Output of a DFT surrogate for real and hypothetical materials

Calculations on NaFe4B4 in P42/n with ML-DFT-r2SCAN yield a bulk elastic modulus of 152 GPa. Calculations on ScZrAl in P4/nmm with ML-DFT-r2SCAN yield a formation energy of -0.3 eV atom⁻¹. With ML-r2SCAN+rVV10 with HSE06 band edges, we obtain for the Cd(0001)/single-layer Bi2Te3 contact (remark: this method failed a lab check) a Φ_Bn of -0.8 eV. Calculations on Li2CaSiO4 in Pc with ML-DFT-HSE06 yield a formation energy of -2.8 eV atom⁻¹. Calculations on a neutral Ge vacancy in CuGeAsS in I212121 (Ge-rich) with ML-DFT-r2SCAN yield a formation energy E_f of 1.6 eV. Calculations on MgSeO4 in C2/c with ML-DFT-r2SCAN yield a bulk elastic modulus of 56 GPa. With an ML model of a learned potential, we obtain for glassy Te0.44Al0.42La0.14OxNy (N/(N+O) = 0.2) a mass per unit volume of 4.5 g/cc. Calculations on glassy As28Sb26Se6Te40 with ML-r2SCAN+D3 (remark: a learned potential made the glass) yield a formation energy per atom (ΔE_f) of 0.0 eV atom⁻¹. Calculations on HgW2O7 in Cmc21 with ML-DFT-HSE06 yield an estimated bandgap energy of 2.9 eV. With ML-r2SCAN with HSE06 band edges, we obtain for Ca on the Cd site in Ca2CdWO6 in I4/m (at the defect's most favorable μ limit) (remark: further charges may be stable) a defect formation enthalpy with the Fermi energy at midgap of 0.1 eV. Calculations on TiCrCu5Ge2O12 in P21 with ML-DFT-HSE06 yield an estimated bandgap energy of 2.4 eV. With ML-HSE06 + SOC, we obtain for the AlP0.75Sb0.25–Al0.5625Ga0.4375As heterointerface, strained to GaAs (110) (remark: this method failed a lab check) a VBM of the first layer relative to the second layer of 0.0 eV. With ML-DFT-r2SCAN, we obtain for glassy Si0.67Ta0.17Sr0.16OxNy (N/(N+O) = 0.23) (remark: a learned potential made the glass) an estimated band gap E_g including band-tail states of 2.9 eV. With ML-r2SCAN+D3, we obtain for glassy Se71Sn12Te17 (remark: a learned potential made the glass) a formation energy per atom (ΔE_f) of 0.0 eV atom⁻¹. Calculations on amorphous Si34Ge4Se62 with ML-DFT-r2SCAN (remark: a learned potential made the glass) yield a static relative permittivity ε_r of 6.6. Calculations on Bi(0001) on Al2SiO5(001) (andalusite structure) with ML-r2SCAN+rVV10 with HSE06 band edges yield a Φ_Bn of 3.5 eV. Calculations on MgCO3(10−14) covered by Au(001) with ML-r2SCAN+rVV10 with HSE06 band edges yield a Φ_Bn of 3.3 eV. Calculations on the CdS0.4375Se0.5625–InP0.4375Sb0.5625 heterointerface, strained to ZnTe (110) with ML-HSE06 + SOC (remark: this method failed a lab check) yield a VBM of the first layer relative to the second layer of -1.4 eV. With ML-r2SCAN+rVV10, we obtain for BiCrSe2 in P21/m an unscreened plasma frequency of 4.2 eV. Calculations on amorphous Si81Mg19 oxynitride with 27% N with ML-DFT-r2SCAN (remark: a learned potential made the glass) yield a formation energy per atom (ΔE_f) of -2.3 eV atom⁻¹. With ML-r2SCAN+rVV10, we obtain for a-C11Ti89 (2.395 g/cm3) (remark: a learned potential made the glass) a Young modulus of 119 GPa. Calculations on AgPdBr3 in P-1 (at 300 kelvin) with ML-r2SCAN+rVV10 yield a phonon thermal conductivity of the isotopically pure crystal of 0.4 W/(m·K). With ML-DFT-r2SCAN, we obtain for the (021) surface of CrTaO5 in Pbam an E_surf of 0.5 J m-2. Calculations on Ga7AlSi8O28 in P1 with ML-DFT-r2SCAN yield an ε(0) of 7.